A fitted model's guesses for real and hypothetical materials (not first-principles results)

When bilayer TaOF3 is calculated with ML-r2SCAN+rVV10 (remark: this method failed a lab check), the interlayer separation energy is 0.387 J m⁻².